compound, symmetry, theory, result
monoclinic Cr₄BrCl₃F₂₄, P2₁, ML-r²SCAN+rVV10, shear modulus 9 GPa
trigonal CoCaBaF₆, P3̄1c, ML-r²SCAN+U and HSE06, static dielectric constant 8